Predictions of a model fitted to DFT for real and hypothetical materials (not calculations)

tetragonal RuYSi (space group P4/nmm) by ML-r²SCAN → K/G 1.71
trigonal TaTi₂N₃ (space group P-3m1) by ML-r²SCAN → K/G 1.68